formula & symmetry & system & theory & remark & result \\
\hline
1L gallium(II) sulfide supported on tantalum nitride (110) & - & - & ML-r2SCAN+rVV10 with HSE06 band edges & this method failed a lab check & electron barrier 1.17 eV \\
HoTl(111) (Pm-3m)/boron nitride (111)A (F-43m), fit 2 & - & - & ML-r2SCAN+rVV10 with HSE06 band edges & this method failed a lab check; 4f levels left out & electron barrier 2.96 eV \\
SrSc6TeSe9 & R3c & - & ML-r2SCAN+rVV10 & - & bulk modulus 52 GPa \\
Te5P5At2Cl3O20 & P21 & - & ML-HSE & - & electronic permittivity 3.59 \\
HfNZr2 & R-3m & - & ML-r²SCAN & - & shear modulus 71 GPa \\
nickel(001) coating on yttrium disilicate (110) & - & - & ML-r2SCAN+rVV10 & this method failed a lab check & work of separation 1.34 J/m² \\
interface between crystalline Ti3AlC4 and a-SiO2 & - & - & ML-r²SCAN & a learned potential made the glass; this method failed a lab check & effective work function 3.65 eV \\
Co4O8Si & C2/m & Ni at the Co position & ML-DD-RSH-CAM & further charges may be stable & transition level above valence band (+1/0) 0.59 eV \\
O4ThZr & P-1 & - & ML-evGW0 & - & predicted band gap 6.29 eV \\
KO8PrSe2 & P-1 & - & ML-r²SCAN & - & shear modulus 24.2 GPa \\
AlLaSc3 & Cmcm & - & ML-r²SCAN & - & plasma frequency 2.19 eV \\
amorphous Si47B26La16Co11 oxynitride with 18% N & - & - & ML-r2SCAN+rVV10 & a learned potential made the glass & formation energy -2.57 eV/atom \\
ScSr12Zn5 & I-43m & - & ML-r²SCAN & - & formation energy -0.05 eV per atom \\
CoIrTi4 & Cmmm & (131) surface plane & ML-r²SCAN & - & work function 4.29 eV \\
Sr3Ag3Al & C2/m & - & ML-r²SCAN & - & bulk modulus 34.2 GPa \\
non-crystalline Ge–Si–Se–S (7 at.% Ge, 16 at.% Si, 51 at.% Se and 26 at.% S) & - & - & ML-r2SCAN+D3 & a learned potential made the glass & predicted gap without tail states 2.13 eV \\
Li2Sn2S3 & C2/m & neutral S vacancy, S-rich & ML-r2SCAN+rVV10 & - & formation energy 2.55 eV \\
amorphous Ta46As39Ti15 oxide & - & - & ML-r²SCAN & a learned potential made the glass & predicted gap with tail states 3.32 eV \\
1L platinum diselenide supported on cobalt disilicide (111) & - & - & ML-r2SCAN+rVV10 & - & unrelaxed work of separation 0.71 J/m² \\
K4O4Rh & C2/m & H interstitial defect & an ML model of the study of a defect (r2SCAN+rVV10, against HSE06's band edges) & further charges may be stable & defect's formation energy in mid-gap, under the growth that favours it 0.72 eV \\
B11F4H16 & P21 & - & ML-r2SCAN+rVV10 & - & hole mass 11.9 m_e \\
magnesium(0001) coating on niobium disilicide (0001) & - & - & ML-r2SCAN+rVV10 & this method failed a lab check & work of separation 2.11 J/m² \\
non-crystalline YMgSiOx (Y:Mg:Si = 47:37:16) & - & - & an ML model of a learned potential & - & density 4.15 g/cm³ \\
Fm-3m Co2FeAl(110) on F-43m SiC(110) & - & - & ML-r2SCAN+rVV10 with HSE06 band edges & this method failed a lab check & electron barrier 0.56 eV \\